A machine-learned model estimated all of the following values to approximate the stated functional; they are not calculations or measurements. Some random noise has been added.

With the estimated HSE06 functional, the binding energy (separated minus paired, all defects neutral) for Mo substituting for Al as a nearest neighbour of substitutional Mg on the Al site in α-Al2O3 works out to 1.9 eV.
Applied to the W monovacancy directly beside one P atom in place of a host S atom in bulk 2H-WS2, estimated HSE06 gives the defect-pair binding energy (all species neutral, positive for attraction) as 1.0 eV.
The estimated r2SCAN+rVV10 number for the relaxed work of separation (cost per unit area of detaching the film, with the impurity on the more favourable face) of the Au(001)/ZnF2(110) (rutile structure) interface with H at a dose of 1.4e15 cm^-2 (remark: this method failed a lab check: a work of adhesion's change between two substrates) is about 0.4 J/m².
We report the estimated r2SCAN bulk-to-interface transfer energy (dopant energy at the best interface site minus that in the semiconductor) for the As_Si substitutional defect at the buried interface of CaGe2-covered Si(111) (remark: an idealized interface) as -1.1 eV.
Property: defect-pair binding energy; system: a pair of adjacent defects in 4H-SiC comprising Ni on the Si sublattice and interstitial Ru (remark: all defects neutral); estimated HSE06 value: about 3.9 eV.
For a system consisting of As at a site normally held by Si at the interface between LaGa2 (relaxed from COD 8101139) and Si(001) (remark: an idealized interface), the estimated r2SCAN interface segregation energy (referenced to the dopant inside the semiconductor, negative if the best interface site attracts it) is -1.01 eV.
For Ir(001) bonded to RuO2(110) (rutile structure) with an amount of Ti equivalent to 3/4 ML in between (remark: this method has passed no lab check, and failed one on pairs that react), estimated r2SCAN+rVV10 gives the relaxed work of adhesion as about 4.78 J/m².
Estimated r2SCAN+rVV10 predicts the interfacial work of separation for the CuPd(110)-on-IrO2(100) (rutile structure) interface carrying 5.9 atoms/nm² of F (remark: this method has passed no lab check, and failed one on pairs that react) to be about 2.2 J/m².
In the case of the nearest-neighbour configuration of As substituting for O and interstitial Sc in crystalline InGaZnO4, with Ga and Zn ordered in rows, the neutral-state binding energy from estimated HSE06 is about 1.8 eV.
The estimated HSE06 value of the pairing energy (isolated neutral defects minus neutral pair, positive if bound) for Hf at an interstitial site directly beside substitutional B on the Zn site in InGaZnO4 (P2/m) is about 0.1 eV.
Estimated HSE06 binding energy for the Ni_Al substitutional defect next to the Cu_Al substitutional defect in zinc-blende AlAs (remark: all defects neutral): 0.24 eV.
Evaluating the relaxed separation energy per unit area for RuO2(101) (rutile structure) coated with Pt(001), with 7.5 atoms of N per square nanometre at the boundary (remark: not checked against measurements) with estimated r2SCAN gives 1.3 J/m2.
